# Output of a DFT surrogate for real and hypothetical materials (not first-principles results)

compound	space group	functional	interband ε<sub>2</sub> at 0.75 eV
ZrFe2Ge2	I4/mmm	ML-DFT-r2SCAN	42.7